Surrogate-model predictions

| formula | method | work of separation W_sep [J m-2] |
|---|---|---|
| AuBr(001)/MnO2(100) | surrogate r²SCAN+rVV10 | 0.3 |